Rough figures, taken from calculations and perturbed at random

Compound & Symmetry & Case & Functional & Remark & Result \\
\hline
α-quartz GeO$_{2}$ & - & diffusion of interstitial sulfur, charge state 0 & approximate HSE & - & [0 0 1] migration barrier 0.62 eV \\
ordered Hf$_{0.5}$Zr$_{0.5}$O$_{2}$ & Pc & $\mathrm{F_{O}}$–$\mathrm{W_{Hf}}$ center, ordered alloy structure & approximate HSE & - & pairing energy for ($\mathrm{F_{O}}$–$\mathrm{W_{Hf}}$)$^{•}$ from $\mathrm{F_{O}}^{•}$ + $\mathrm{W_{Hf}}^{×}$ (energy released on pairing) -0.14 eV \\
zinc-blende BN & - & vacancy-assisted diffusion of substitutional gallium on boron sites, charge state -3 & approximate r²SCAN & - & migration energy (E$_{m}$) for three-dimensional transport 3.31 eV \\
A-type La$_{2}$O$_{3}$ & - & $\mathrm{F_{O}}$–$\mathrm{N_{O}}$ center & approximate HSE & - & ε(-2/0) − E$_{v}$ 5.07 eV \\
monoclinic HfO$_{2}$ & - & $\mathrm{Ta_{Hf}}$–$\mathrm{N_{i}}$ center & approximate HSE & Ta_Hf–N_i can rearrange into a lower defect & ε(+3/+4) − E$_{v}$ 1.07 eV \\
β-Si3N4 & P63/m & C on N's site next to P on Si's site & approximate HSE & - & pairing energy for ($\mathrm{C_{N}}$–$\mathrm{P_{Si}}$)$^{•}$ from $\mathrm{C_{N}}^{×}$ + $\mathrm{P_{Si}}^{•}$ (energy released on pairing) 0.73 eV \\
ZnO & - & $\mathrm{Cu_{Zn}}$–$\mathrm{H_{i}}$ center & approximate HSE & - & pairing energy for E$_{F}$ = E$_{v}$ + E$_{g}$/2 (energy released on pairing) 0.61 eV \\
GaN & - & $\mathrm{Li_{Ga}}$–$\mathrm{Mg_{Ga}}$ center & approximate HSE & the host may rearrange around Li_Ga–Mg_Ga(+1) & pairing energy for ($\mathrm{Li_{Ga}}$–$\mathrm{Mg_{Ga}}$)$^{•}$ from $\mathrm{Li_{Ga}}^{•}$ + $\mathrm{Mg_{Ga}}^{×}$ (energy released on pairing) 1.27 eV \\